# Estimates from a network trained on simulations for materials that may not exist

O12Sc6W [R-3]
functional: ML-r2SCAN+rVV10
predicted band gap: 3.56 eV

AuBr4Rb2 [P4/mmm]
functional: ML-r2SCAN+rVV10
me*: 4.3 mₑ

amorphous Si79Ba21 oxide
functional: ML-r2SCAN with HSE06's shift
remark: a learned potential made the glass; this method failed a lab check
predicted band gap energy by the Tauc method: 6.38 eV

In0.1875Ga0.8125As0.1875Sb0.8125/Ga0.375In0.625Sb heterojunction on CdS0.5625Se0.4375(110)
functional: ML-HSE06 with spin–orbit coupling
remark: this method failed a lab check
valence band step from In0.625Ga0.375Sb to In0.1875Ga0.8125As0.1875Sb0.8125: -0.31 eV

AlSbTe2Zn2 [Cc], nickel-for-aluminum substitution (NiAl)
functional: an ML model of the study of a defect (r2SCAN+rVV10, against HSE06's band edges)
remark: further charges may be stable
defect formation energy for a midgap Fermi level, minimized over the allowed atomic chemical potentials: 1.84 eV

amorphous 35.2Bi2O3–24.8Ta2O5–40GeO2 (mol%)
functional: ML-r2SCAN with HSE06's shift
remark: a learned potential made the glass; this method failed a lab check
predicted band gap energy by the Tauc method: 4.10 eV

MgSSeZn [R3m], magnesium vacancy (VMg), in the growth limit that most favours this defect
functional: ML-r2SCAN+rVV10 with HSE06 band edges
remark: further charges may be stable
energy of defect formation with the Fermi level at the gap centre: 1.54 eV

Zn0.4375Mg0.5625Se0.4375Te0.5625/GaSb0.875As0.125 heterojunction on InP(001)
functional: ML-HSE06 with spin–orbit coupling
remark: this method failed a lab check
valence band step from GaAs0.125Sb0.875 to Zn0.4375Mg0.5625Se0.4375Te0.5625: -1.40 eV